Estimates, from a fitted model

# ML-estimated band-gap energy [eV]; ML-estimated melting temperature [K]; ML-estimated Debye temperature [kelvin]; ML-estimated bulk modulus [GPa]; ML-estimated optical dielectric constant
VBiS2O8: 2.3 971 340 43.4 3.75
Sr2YInTe5: 1.4 1349 180 33.0 7.3
Hg(InO2)2: 2.4 1652 300 155 4.46
Pb0.98Bi0.02Te0.45Se0.35S0.2: 0.31 1176 170 45.9 24.2
Sr3In2(PO4)4: 4.4 1635 420 77 2.88
AgIn2Se3Cl: 1.7 974 160 28.8 6.1
SrSe0.5S0.5: 3.9 2289 290 50 4.48
Pb0.92Ge0.08S: 0.68 1181 190 46.5 15.6
KLuO2 (space group R-3m, no. 166): 6.0 2240 390 91 3.34
Rb2Si0.7Ge0.3B4O9: 6.3 1186 450 53 2.39
GdIn6S12Tl3: 2.1 1195 200 44.7 6.9
SrCu2Pt3O6: 0.9 1475 270 121 7.6
Ba2NbO2: 0.9 1707 230 68 7.7
Mn0.54Zn0.46GeN2: 2.6 1636 530 169 5.3
Co(BiO3)2: 1.0 1229 340 139 7.3
ZnNd2O4: 4.1 1919 390 131 4.31
Bi4MgO7 (space group Cm): 2.8 1253 260 67 5.6
La0.87Y0.13H3: 2.0 1296 400 68 8.3
Na6Si2Se6.4Te0.6: 2.7 970 210 24.1 4.34
Pr1.8Nd0.2Ru2O7: 0.32 1869 460 176 7.4
Y2NiSbO6: 3.3 1987 480 170 4.07
Li2Ga2SiS6: 4.1 1152 330 38.4 4.61
Sb1.995Sr0.005Se3: 1.1 879 180 30.5 15.7
La0.08Tl1.92I5 (space group P21/m, no. 11): 1.6 533 92 11.5 7.0